# Learned estimates of DFT results (not simulated directly)

compound & space group & case & theory & result \\
\hline
Fe$_{2}$P$_{4}$Se$_{13}$(100) surface & P2$_{1}$/c & - & ML-r2SCAN & adsorption energy of H by r2SCAN 0.45 eV \\
PdVSe4 & R-3m & (0001) surface & an ML model of the study of adsorption in HSE06+D4 (starting from r²SCAN's structures) & adsorption energy of O by HSE06+D4 2.43 eV \\
MgAuO$_{2}$(001) surface & Pmm2 & - & ML-RPBE & adsorption energy of N by RPBE 2.28 eV \\
AgNi$_{4}$ZnO$_{8}$(001) surface & I$\bar{4}$m2 & - & ML-RPBE & adsorption energy of O by RPBE 2.69 eV \\
V$_{4}$GaSnC$_{2}$(001) surface & Pmmn & - & ML-RPBE & adsorption energy of H by RPBE -0.19 eV \\
Co$_{5}$Ge(0001) surface & P$\bar{3}$m1 & - & ML-RPBE & adsorption energy of H by RPBE -0.34 eV \\
AlFe11MoPd2 & P4/nmm & (102) surface & ML-RPBE & adsorption energy of N by RPBE -1.18 eV \\
Cr$_{2}$Si$_{3}$Ge$_{3}$Te$_{2}$(110) surface & I4/mmm & - & ML-r2SCAN & adsorption energy of H by r2SCAN -0.36 eV \\
Er$_{2}$Ni$_{12}$P$_{7}$(12$\bar{3}$1) surface & P$\bar{6}$ & - & ML-r2SCAN & adsorption energy of N by r2SCAN -0.33 eV \\
2H Cu$_{3}$Al martensite(001) surface & - & - & ML-r2SCAN & adsorption energy of H2O by r2SCAN -0.47 eV \\
Ti$_{3}$NbGaSbC$_{2}$(10$\bar{1}$) surface & Pm & - & ML-RPBE & adsorption energy of H by RPBE -0.38 eV \\
ThFe$_{4}$Al$_{8}$(100) surface & I4/mmm & - & ML-RPBE & adsorption energy of N by RPBE -1.46 eV \\
Ba$_{3}$ZnGe$_{2}$(212) surface & Pnma & - & ML-RPBE & adsorption energy of N by RPBE -0.20 eV \\
hexagonal CeCu3B2 & P6/mmm & (10-11) surface plane & ML-r2SCAN & adsorption energy of NH3 by r2SCAN -1.03 eV \\
RbAu$_{2}$Al$_{2}$(101) surface & P4/nmm & - & an ML model of the study of adsorption in HSE06+D4 (starting from r²SCAN's structures) & adsorption energy of CO by HSE06+D4 -0.94 eV \\
PbGa$_{3}$Te$_{4}$(310) surface & Pm$\bar{3}$m & - & an ML model of the study of adsorption in HSE06 (starting from r²SCAN+rVV10's structures) & adsorption energy of O by HSE06 0.94 eV \\
CrTc9As19Se & Pm & (101) surface & ML-RPBE & adsorption energy of H by RPBE -0.01 eV \\
NaZr$_{14}$InGeC$_{12}$(11$\bar{2}$0) surface & R3m & - & ML-RPBE & adsorption energy of N by RPBE -1.69 eV \\
AgB$_{2}$PN$_{4}$(110) surface & Pmn2$_{1}$ & - & an ML model of the study of adsorption in HSE06 (starting from r²SCAN+rVV10's structures) & adsorption energy of S by HSE06 0.41 eV \\
CaCo$_{4}$Sn$_{2}$(110) surface & P4$_{2}$/mnm & - & an ML model of the study of adsorption in HSE06+D4 (starting from r²SCAN's structures) & adsorption energy of H by HSE06+D4 -0.76 eV \\
ThSb$_{2}$(100) surface & P4/nmm & - & ML-r2SCAN & adsorption energy of H by r2SCAN -0.32 eV \\
Y$_{13}$Si$_{3}$NP$_{9}$(4$\bar{1}$$\bar{3}$2) surface & R3 & - & ML-RPBE & adsorption energy of Cl by RPBE -2.08 eV \\
Sc7C2Se2 & P63/mmc & (21-30) surface & ML-RPBE & adsorption energy of H by RPBE -1.10 eV \\
Sc$_{2}$TiPd$_{9}$(112) surface & P4/mmm & - & ML-r2SCAN & adsorption energy of H by r2SCAN -0.82 eV \\
Pr3HfSb5 & P63/mcm & (10-12) surface & ML-RPBE & adsorption energy of CH3 by RPBE 0.54 eV \\
HfTi3C4 & Pm-3m & (211) surface & ML-RPBE & adsorption energy of CO by RPBE -1.55 eV \\
Tm$_{4}$Ru$_{3}$Zn(111) surface & Im$\bar{3}$m & - & ML-r2SCAN & adsorption energy of O by r2SCAN -2.40 eV \\
Y$_{2}$Ge(01$\bar{1}$2) surface & R$\bar{3}$ & - & ML-RPBE & adsorption energy of OH by RPBE -2.60 eV \\
Nb$_{2}$RuSi$_{2}$(110) surface & P4/mbm & - & an ML model of the study of adsorption in HSE06 (starting from r²SCAN's structures) & adsorption energy of OH by HSE06 -1.45 eV \\
GaSnTaO$_{6}$(101) surface & Pnc2 & - & an ML model of the study of adsorption in HSE06+D4 (starting from r²SCAN's structures) & adsorption energy of NH3 by HSE06+D4 -1.66 eV \\
GeTa5N4 & P-6m2 & (20-21) surface & ML-r2SCAN & adsorption energy of H by r2SCAN -1.05 eV \\
AuSn$_{4}$Se$_{2}$S(001) surface & P2/m & - & an ML model of the study of adsorption in HSE06 (starting from r²SCAN+rVV10's structures) & adsorption energy of O by HSE06 1.06 eV \\